Rough figures, taken from calculations and perturbed at random

When C on Si's site next to C on Si's site in diamond cubic Si (Fd-3m) is calculated with approximate hybrid DFT (HSE06), the (0/−) charge transition level below the CBM is 0.45 eV.